Approximate values from a learned model for possibly hypothetical materials (not first-principles results)

[ML-HSE06 with spin–orbit coupling] Si1−xGex (x = 0.1875)/Ge heterojunction, pseudomorphic on GaAs(110) (remark: this method failed a lab check): valence band step from Ge to Si0.8125Ge0.1875 = -0.50 eV
[ML-HSE06 with spin–orbit coupling] Ge/GaAs1−xSbx (x = 0.5625) heterojunction, pseudomorphic on GaAs(001) (remark: this method failed a lab check): valence band step from GaAs0.4375Sb0.5625 to Ge = -0.11 eV
[ML-HSE06 with spin–orbit coupling] Al0.0625Ga0.9375As0.0625Sb0.9375/In0.5625Ga0.4375As0.6875Sb0.3125 heterojunction, pseudomorphic on InAs0.3125P0.6875(001) (remark: this method failed a lab check): valence band step from In0.5625Ga0.4375As0.6875Sb0.3125 to Al0.0625Ga0.9375As0.0625Sb0.9375 = 0.34 eV
[ML-HSE06 with spin–orbit coupling] In0.1875Ga0.8125As0.75Sb0.25/InxGa1−xP (x = 0.625) heterojunction, pseudomorphic on GaAs(110) (remark: this method failed a lab check): valence band step from In0.625Ga0.375P to In0.1875Ga0.8125As0.75Sb0.25 = 0.87 eV
[ML-HSE06 with spin–orbit coupling] Zn0.1875Cd0.8125Se/AlSb on GaSb(001) (remark: this method failed a lab check): valence band step from AlSb to Zn0.1875Cd0.8125Se = -1.13 eV
[ML-HSE06 with spin–orbit coupling] InxGa1−xAs (x = 0.25)/AlAs1−xPx (x = 0.5625) heterojunction, pseudomorphic on InAs0.8125P0.1875(001) (remark: this method failed a lab check): valence band step from AlAs0.4375P0.5625 to In0.25Ga0.75As = 0.53 eV
[ML-HSE06 with spin–orbit coupling] InP/InxAl1−xAs (x = 0.1875) heterojunction, pseudomorphic on In0.8125Al0.1875P(001) (remark: this method failed a lab check): valence band step from In0.1875Al0.8125As to InP = -0.02 eV
[ML-HSE06 with spin–orbit coupling] AlxGa1−xAs (x = 0.375)/GaAs1−xSbx (x = 0.1875) heterojunction, pseudomorphic on GaAs(001) (remark: this method failed a lab check): valence band step from GaAs0.8125Sb0.1875 to Al0.375Ga0.625As = -0.52 eV
[ML-HSE06 with spin–orbit coupling] AlxGa1−xN (x = 0.5625)/In0.1875Al0.1875Ga0.625N heterojunction, pseudomorphic on AlN(0001) (remark: this method failed a lab check): valence band step from In0.1875Al0.1875Ga0.625N to Al0.5625Ga0.4375N = -0.64 eV
[ML-HSE06 with spin–orbit coupling] Al0.5625Ga0.4375As0.75P0.25/GaAs1−xSbx (x = 0.625) heterojunction, pseudomorphic on GaAs(001) (remark: this method failed a lab check): valence band step from GaAs0.375Sb0.625 to Al0.5625Ga0.4375As0.75P0.25 = -1.22 eV
[ML-HSE06 with spin–orbit coupling] In0.5Al0.3125Ga0.1875As/InxAl1−xAs (x = 0.6875) heterojunction, pseudomorphic on GaAs(110) (remark: this method failed a lab check): valence band step from In0.6875Al0.3125As to In0.5Al0.3125Ga0.1875As = -0.09 eV
[ML-HSE06 with spin–orbit coupling] In0.25Al0.25Ga0.5As/Si1−xGex (x = 0.375) heterojunction, pseudomorphic on Ge(110) (remark: this method failed a lab check): valence band step from Si0.625Ge0.375 to In0.25Al0.25Ga0.5As = -0.17 eV
[ML-HSE06 with spin–orbit coupling] Al0.75Ga0.25P/In0.125Ga0.875P on GaAs(001) (remark: this method failed a lab check): valence band step from In0.125Ga0.875P to Al0.75Ga0.25P = -0.41 eV
[ML-HSE06 with spin–orbit coupling] In0.4375Ga0.5625As0.4375Sb0.5625/InxAl1−xAs (x = 0.5) heterojunction, pseudomorphic on InP(001) (remark: this method failed a lab check): valence band step from In0.5Al0.5As to In0.4375Ga0.5625As0.4375Sb0.5625 = 0.90 eV
[ML-HSE06 with spin–orbit coupling] In0.875Al0.125P0.25Sb0.75/Zn0.375Cd0.5625Mg0.0625Te heterojunction, pseudomorphic on CdTe(001) (remark: this method failed a lab check): valence band step from Zn0.375Cd0.5625Mg0.0625Te to In0.875Al0.125P0.25Sb0.75 = 0.55 eV
[ML-HSE06 with spin–orbit coupling] Al0.125Ga0.875Sb/Al0.5Ga0.5As0.6875P0.3125 on Ge(110) (remark: this method failed a lab check): valence band step from Al0.5Ga0.5As0.6875P0.3125 to Al0.125Ga0.875Sb = 1.55 eV